Calculated results with some random noise added

1. baddeleyite-type HfO₂, (C_O + Ti_Hf) complex: approximate HSE06 transition level above valence band (+4/+2) 2.3 eV
2. α-Al₂O₃, (N_O + Y_Al) complex: approximate HSE06 transition level above valence band (+1/0) 1.58 eV
3. diamond cubic Si in Fd-3m, B on Si's site next to interstitial C: approximate HSE06 transition level above valence band (0/-1) 1.16 eV